Estimated by a model fitted to DFT

crystal, method, interface separation energy [J/m²]
F-43m TiPtGe(110) on I-42d CuInSe2(110), estimated r2SCAN+rVV10, 2.04
tetragonal TaO2(101) on top of cubic ScNi2(111), estimated r2SCAN+rVV10, 3.05